# A fitted model's guesses for materials that may not exist (not calculations)

* Cr2NbSbO8 (Cmmm): ML-r2SCAN+U average sound velocity 5.02 km s⁻¹
* Er48TaGa16Ir7 (P1): ML-DFT-r2SCAN average sound velocity 2.07 km s⁻¹
* MgMnO(AlO3) (Pnma): ML-r2SCAN+U average sound velocity 5.36 km s⁻¹
* Mg2IrHf (Fm-3m): ML-DFT-r2SCAN average sound velocity 2.38 km s⁻¹
* Zr3KO (Cmcm): ML-DFT-r2SCAN average sound velocity 3.00 km s⁻¹
* MgIn2Se4 (P-42m): ML-r2SCAN+rVV10 average sound velocity 2.10 km s⁻¹
* MnPdPt (Cmcm): ML-DFT-r2SCAN average sound velocity 2.59 km s⁻¹
* ordered Sr3Zn2.5Cd2.5S8 (I-42m): ML-DFT-r2SCAN average sound velocity 2.59 km s⁻¹
* Mg2AlSbO6 (R3): ML-DFT-r2SCAN average sound velocity 5.37 km s⁻¹
* FeCu5Se (P42/mcm): ML-DFT-r2SCAN average sound velocity 2.43 km s⁻¹
* NaIn6Sb6 (R-3m): ML-r2SCAN+rVV10 average sound velocity 1.95 km s⁻¹
* Ca2In5Ga (I4/mmm): ML-DFT-r2SCAN average sound velocity 2.35 km s⁻¹